Estimates, from a fitted model

# ML-estimated elastic constant C11 [gigapascals]; ML-estimated T_m [K]; ML-estimated rigidity [gigapascals]; ML-estimated atomic volume Ω [Å³]
KYbCl4: 40.3 950 10 28.6
Cs2SbIBr6: 17.5 740 5.8 38.0
FeNi2: 245 1700 80 11.31
Fe0.19Ni0.81 (Fm-3m): 239 1600 80 11.12
Pd3Al5.97Te1.03: 163 1400 43 17.72
HfBi: 133 1700 45 24.6
HoMg3: 71 1100 28 24.2
YFe: 94 1400 33 20.6
GeRuAs: 261 1400 90 16.10
Al3CrAs4: 108 1400 34 20.6
Ti0.9Rh0.1B1.97: 617 3100 230 8.59
CeSb2I9: 22.2 620 6.5 43.4
MnSn: 108 1100 42 18.71
DySe: 213 2500 36 23.2
Cd2Si: 107 850 33 21.9
Mg2Si0.2Sn0.8: 91 1100 36 24.9
Co0.1Ni0.9Pt: 313 1700 80 13.15
AlB: 390 1500 80 10.41
TlPt2: 215 1400 46 17.59
Mn4Cu: 139 1300 63 13.31
Dy2NiSn3: 135 1500 41 22.8
Ce4Ru3O12: 267 1900 62 12.72
Rb2SrV4O12: 80 1200 21 17.56
Zr0.9Ni0.1O2: 339 2200 80 11.42
AlCO3: 343 1300 90 9.03
Dy2Zr2O7: 313 2500 90 13.15
TiPb: 124 1400 37 21.4
rubidium strontium fluoride (RbSrF3): 87 1400 22 20.1
ScNi4Si: 250 1700 78 12.66
AlNbV: 250 1800 80 15.73
YNi2B2O: 326 1900 90 10.77
Mn2.43Fe0.47Ca0.12Lu0.198Al1.782Si3O12: 306 1700 100 9.95